Compound	Functional	Electron Schottky barrier [eV]
AgMg(110) on an YOF(0001) substrate	ML-r2SCAN+rVV10 with HSE06 band edges	1.96
CuAu(101) on a LaPO4(010) substrate	ML-r2SCAN+rVV10 with HSE06 band edges	3.97
Ir(001) on an YOF(0001) substrate	ML-r2SCAN+rVV10 with HSE06 band edges	4.03
Sr(001) on YAlO3(010) (orthorhombic perovskite structure)	ML-r2SCAN+rVV10 with HSE06 band edges	2.83
Au(001) on a LaInO3(010) substrate	ML-r2SCAN+rVV10 with HSE06 band edges	2.59
Ir(001) on an YF3(001) substrate	ML-r2SCAN+rVV10 with HSE06 band edges	4.98
Ni(001) on a 4H-type SiC(11−20) substrate	ML-r2SCAN+rVV10 with HSE06 band edges	1.63
Cu(001) on a LaScO3(100) substrate	ML-r2SCAN+rVV10 with HSE06 band edges	2.28
Ga(010) on a MgO(001) substrate	ML-r2SCAN+rVV10 with HSE06 band edges	4.43
RuAl(110) on a Ta3N5(110) substrate	ML-r2SCAN+rVV10 with HSE06 band edges	0.49
CuZn(110) on a LiYF4(101) substrate	ML-r2SCAN+rVV10 with HSE06 band edges	4.14
Pd(001) on a TeO2(101) substrate	ML-r2SCAN+rVV10 with HSE06 band edges	1.94
Sn(100) on a CaO(001) substrate	ML-r2SCAN+rVV10 with HSE06 band edges	2.56
Ru(0001) on a zinc blende-type SiC(110) substrate	ML-r2SCAN+rVV10 with HSE06 band edges	0.75
Pb(111) on a ScPO4(100) substrate	ML-r2SCAN+rVV10 with HSE06 band edges	1.73
Sr(001) on HfGeO4(112) (scheelite structure)	ML-r2SCAN+rVV10 with HSE06 band edges	2.02
Ag(001) on a LiNbO3(11−20) substrate	ML-r2SCAN+rVV10 with HSE06 band edges	0.69
Nb(110) on a ScPO4(100) substrate	ML-r2SCAN+rVV10 with HSE06 band edges	1.81
Re(0001) on Li2SiO3(100) (lithium metasilicate structure)	ML-r2SCAN+rVV10 with HSE06 band edges	3.11
Re(0001) on a Na2O(111) substrate	ML-r2SCAN+rVV10 with HSE06 band edges	2.60
Cu3Au(111) on a BP(110) substrate	ML-r2SCAN+rVV10 with HSE06 band edges	1.29
CuZn(110) on an AlF3(10−10) substrate	ML-r2SCAN+rVV10 with HSE06 band edges	2.45
In(101) on a ZnTiO3(10−14) substrate	ML-r2SCAN+rVV10 with HSE06 band edges	0.98
Rh(111) on a LaGaO3(010) substrate	ML-r2SCAN+rVV10 with HSE06 band edges	3.08
Ag(111) on a MoO3(100) substrate	ML-r2SCAN+rVV10 with HSE06 band edges	0.41
Ir(001) on a diamond-type C(110) substrate	ML-r2SCAN+rVV10 with HSE06 band edges	4.05
Os(0001) on a SrF2(110) substrate	ML-r2SCAN+rVV10 with HSE06 band edges	4.16
Au(111) on Sr-ended SrHfO3(101) (orthorhombic perovskite structure)	ML-r2SCAN+rVV10 with HSE06 band edges	3.59
Cu(001) on a MgAl2O4(001) substrate	ML-r2SCAN+rVV10 with HSE06 band edges	3.08
Pt3Sn(111) on a ScPO4(100) substrate	ML-r2SCAN+rVV10 with HSE06 band edges	2.57
Al3Sc(111) on a GaPO4(01−12) substrate	ML-r2SCAN+rVV10 with HSE06 band edges	2.03
TiN(001) on LaInO3(001) (orthorhombic perovskite structure)	ML-r2SCAN+rVV10 with HSE06 band edges	0.85